Estimated by a model fitted to DFT

ML-estimated r2SCAN+rVV10 gives a hexagonal ZrB₂ (0001)/MoSi2-type OsAl₂ (001) junction (remark: this method failed a lab check: work of separation) a work of separation of 3.9 J m-2. ML-estimated r2SCAN+rVV10 predicts that an orthorhombic Pt₃Ge₂ (001)/rhombohedral Cs₂O (0001) junction (remark: this method failed a lab check: work of separation) has a work of separation of 0.5 J m-2. ML-estimated r2SCAN+rVV10 predicts that I4/mmm TiAl3(112) on P63/mmc Ti2GaN(0001) has a work of separation of 4.1 J m-2. ML-estimated r2SCAN+rVV10 gives a tetragonal TaO₂ (110)/tetragonal LaOCl (001) junction (remark: this method failed a lab check: work of separation) a work of separation of 0.7 J m-2. ML-estimated r2SCAN+rVV10 predicts that a fcc Al (100)/tetragonal YB₄ (110) junction has a work of separation of 2.7 J m-2. ML-estimated r2SCAN+rVV10 gives a cubic ZrN (100)/orthorhombic YSi (111) junction a work of separation of 1.4 J m-2. ML-estimated r2SCAN+rVV10 gives a tetragonal MoSi₂ (001)/cubic SiC₂N₄ (110) junction (remark: this method failed a lab check: work of separation) a work of separation of 1 J m-2. ML-estimated r2SCAN+rVV10 predicts that Pd (111) bonded to WSi₂ (001) (remark: this method has passed no lab check, and failed one on pairs that react) has a work of separation of 4.8 J m-2. ML-estimated r2SCAN+rVV10 predicts that a fcc Ac (111)/orthorhombic Rb₂S₃ (100) junction (remark: this method failed a lab check: work of separation) has a work of separation of 2.5 J m-2. ML-estimated r2SCAN+rVV10 predicts that a trigonal Ag₂F (01-11)/hexagonal WC (10-11) junction has a work of separation of 2.6 J m-2. ML-estimated r2SCAN+rVV10 predicts that a hexagonal NiAs (10-10)/cubic RuGe (100) junction (remark: this method failed a lab check: work of separation) has a work of separation of 2.2 J m-2. ML-estimated r2SCAN+rVV10 predicts that an orthorhombic LaRh (111)/B2 HoMg (100) junction has a work of separation of 2 J m-2.